ML-r2SCAN on a learned potential's paths gives O diffusion via vacancies in Sr3SiO (Pm-3m) (ion charge: -2, path: the easiest) an E_mig of 3.67 eV.

ML-DFT-r2SCAN predicts that Nb4SnGeB2 (I41/a) has an E_f of -0.55 eV atom⁻¹.

ML-DFT-HSE06 gives TlBiSe2 (thallium bismuth diselenide) (R-3m) an ion-clamped dielectric constant of 15.8.

ML-DFT-r2SCAN predicts that the (001) surface of CaHf3Mg5 (Pmmn) has a WF of 3.07 eV.

ML-r2SCAN with hybrid band edges predicts that amorphous Ge0.5Y0.5O1.5N0.17 on 4H-SiC (remark: a learned potential made the glass; this method failed a lab check) has a ΔEc (Ge0.5Y0.5O1.5N0.17 relative to 4H-SiC) of 0.16 eV.

ML-RPBE predicts that the (11-20) surface of TaNi4Be (R3m) has an E_ads(C) from RPBE of 1.84 eV.

ML-DFT-r2SCAN predicts that SbAs3O6 (P-1) has a predicted bandgap of 3.74 eV.

ML-r2SCAN+rVV10 gives Ga2SnBi2 (Ima2) an orientation-averaged linear expansion coefficient α(300 K) of 16.1 ppm/K.

ML-DFT-r2SCAN predicts that the crystalline MoZrC2/a-HfSiO4 interface (remark: a learned potential made the glass; this method failed a lab check) has an effective work function of 4.38 eV.

ML-r2SCAN with HSE06 band edges predicts that V on Sc's site in Sc2Si2O7 (Fd-3m) (in the growth that favours it most) (remark: further charges may be stable) has a formation energy for EF in the middle of the band gap of 0.71 eV.

an ML model of the study of a defect (r2SCAN, against HSE06's band edges) predicts that Si_Ga in ordered Ga0.25Al0.75P (P-43m) (remark: further charges may be stable) has a defect formation energy at mid-gap under the most favorable growth conditions of -0.10 eV.

ML-DFT-r2SCAN predicts that a single indium impurity atom in Mn (elemental manganese) (I-43m) has a dissolution energy from the elemental solute of -0.15 eV.

ML-DFT-r2SCAN gives the (11-20) surface of Zr5AlAs3 (P63/mcm) a WF of 3.72 eV.

ML-r2SCAN+rVV10 with HSE06 band edges gives Fe (110) (Im-3m)/CaGa2As2 (10-14) (R-3m) (remark: this method failed a lab check) a barrier height ΦBn of 0.71 eV.

ML-r2SCAN+U predicts that MnTeO4 (P2/c) has a hole eff. mass of 6.4 m_0.

ML-DFT-r2SCAN gives the (111) surface of C5H11NO (P21/c) (from the bulk band edges) an ionization energy of 5.92 eV.

ML-RPBE predicts that the (0001) surface of LuTiAl (R3) has an E_ads(O) from RPBE of -2.90 eV.

ML-DFT-r2SCAN gives Ce8Fe3Si12Os (P21/m) a K0 of 86 GPa.

ML-HSE06 with spin–orbit coupling predicts that the InxAl1−xN (x = 0.125)–InxAl1−xN (x = 0.25) heterointerface (substrate: Al0.5Ga0.5N(0001)) (remark: this method failed a lab check) has a ΔEv (In0.125Al0.875N relative to In0.25Al0.75N) of -0.32 eV.

ML-DFT-PBEsol predicts that K4Mg2Zr2As2Se11 (I41/amd) has a rigidity modulus of 17.3 GPa.

ML-r2SCAN with HSE06 band edges predicts that Ho/AlN (0001) (remark: this method failed a lab check; 4f levels left out) has a barrier height ΦBn of 2.06 eV.

ML-DFT-HSE06 gives non-crystalline Si29Sb25Te46 (remark: a learned potential made the glass) a predicted bandgap energy with band tails omitted of 1.47 eV.

ML-r2SCAN with HSE06 band edges predicts that V_Te in RaTe3 (P42/ncm) (in the growth that favours it most) (remark: further charges may be stable) has a formation energy for EF in the middle of the band gap of 0.72 eV.

ML-DFT-HSE06 gives La_Sr in Sr2NbN3 (C2/c) (remark: further charges may be stable) a (0/1+) CTL above the VBM of 2.91 eV.

ML-r2SCAN+rVV10 predicts that the (010) surface of AgCd2GaSe2Te2 (Cm) has an ionization energy of 5.50 eV.

ML-r2SCAN+rVV10 gives CaAgN (C2/m) a rigidity modulus of 27.0 GPa.

ML-r2SCAN+rVV10 predicts that the (105) surface of ScAg2 (I4/mmm) has a WF of 3.87 eV.

ML-DFT-HSE06 gives CsScP2Se2O5 (C2) a predicted bandgap of 4.18 eV.

ML-DFT-HSE06 gives the (110) surface of Mg4B6O12S (I-43m) (from the bulk band edges) an ionization energy of 8.36 eV.

ML-r2SCAN+rVV10 with HSE06 band edges predicts that I-42d CuGaS2(101) on F-43m BAs(110) has a ΔEv (CuGaS2 relative to BAs) of -0.69 eV.

ML-DFT-r2SCAN predicts that the crystalline HfWC2/a-HfSiO4 interface (remark: a learned potential made the glass; this method failed a lab check) has an effective work function of 4.25 eV.

ML-r2SCAN+rVV10 gives PrHg (100) (Pm-3m) on TaN (100) (Fm-3m), fit 2 (remark: this method failed a lab check) an ideal work of separation of 2.10 J m-2.